{"compound": "hexagonal Rb3BO3 (rubidium orthoborate)", "space_group": "P63/m, #176", "system": "(11-20) surface", "method": "ML-DFT (r2SCAN)", "ionization energy [eV]": 2.42}
{"compound": "(011)-oriented triclinic C26H26O2N10S14 surface", "space_group": "P-1, #2", "method": "ML-r2SCAN+D4", "ionization energy [eV]": 5.00}
{"compound": "(010)-oriented monoclinic ZrSi26C27 surface", "space_group": "Pc, #7", "method": "ML-DFT (r2SCAN)", "ionization energy [eV]": 5.32}
{"compound": "TlGd(PO4)2", "space_group": "I-4m2", "system": "(101) surface", "method": "ML-DFT (r2SCAN)", "ionization energy [eV]": 6.73}